These calculated values have been blurred a little, so none is exact

- monoclinic HfO$_{2}$, diffusion of interstitial Ti, q=+2: approximate r²SCAN (remark: If the spin changes on the way, to 2 unpaired electrons, the barrier in r2SCAN could be as low as 2.66 eV; If the spin changes on the way, to 2 unpaired electrons, the barrier in HSE06 could be as low as 2.61 eV) migration barrier height along [1 0 1] 2.47 eV